Estimated by a model fitted to DFT

| Compound | Symmetry | System | Method | Remark | Result |
|---|---|---|---|---|---|
| 4H-carborundum | P63mc, No. 186 | complex formed by a nitrogen interstitial and tellurium at the silicon position | ML-estimated HSE06 | shallow levels aren't counted | transition level (-/+) above Ev 2.68 eV |
| monoclinic zirconium oxide | P21/c, No. 14 | complex formed by indium at the zirconium position and arsenic at the zirconium position | estimated HSE06 | shallow levels aren't counted | transition level (2-/0) above Ev 3.35 eV |
| baddeleyite-type hafnium dioxide | - | complex formed by a hydrogen interstitial and a chromium interstitial | ML-HSE06 | shallow levels aren't counted | double acceptor level (2-/-) above Ev 5.32 eV |
| θ-aluminium oxide | - | complex formed by manganese at the aluminum position and fluorine at the oxygen position | surrogate HSE06 | shallow levels aren't counted | transition level (2-/0) above Ev 6.35 eV |